Machine-learning estimates, not calculations

TaIr₃(110) (Pm-3m)/Sc₂C(01-11) (P-3m1) junction by ML-r2SCAN+rVV10 → interface separation energy 4.12 J/m²
Tm(10-11) (P6₃/mmc)/ZrB₂(10-11) (P6/mmm) junction by ML-r2SCAN+rVV10 → interface separation energy 3.21 J/m²
Cu3Au(111) on Ta2Si(112) (CuAl2 structure) by ML-r2SCAN+rVV10 (remark: this method has passed no lab check, and failed one on pairs that react) → work of interfacial separation per unit area 3.24 J/m²
RbAu(110) (Pm-3m)/WSe₂(0001) (P6₃/mmc) junction by ML-r2SCAN+rVV10 → interface separation energy 0.37 J/m²
Pm-3m NbIr3(100) on Pm-3m CsPbF3(110) by ML-r2SCAN+rVV10 (remark: this method failed a lab check: work of separation) → interface separation energy 1.28 J/m²
Y₂C(0001) (R-3m)/MgPSe₃(0001) (R-3) junction by ML-r2SCAN+rVV10 (remark: this method failed a lab check: work of separation) → interface separation energy 2.39 J/m²
Mg(0001) on In2O3(11−20) (corundum structure) by ML-r2SCAN+rVV10 (remark: this method failed a lab check: a work of adhesion's change between two substrates) → work of interfacial separation per unit area 2.15 J/m²
Hf₃Te₂(001) (I4/mmm)/4H SiC(10-10) junction by ML-r2SCAN+rVV10 (remark: this method failed a lab check: work of separation) → interface separation energy 0.48 J/m²